Estimated by a model fitted to DFT

As on Hf's site next to Mg on Hf's site in monoclinic HfO2 (P21/c) was studied in estimated HSE06 hybrid DFT, where its E_bind for n-type limit, E_F = E_c (energy cost of separating the pair) equals -0.9 eV. Diffusion of interstitial Re in silicon carbide (P6_3mc) (4H, q = 0) was studied in estimated r2SCAN meta-GGA, where its migration barrier equals 2.13 eV.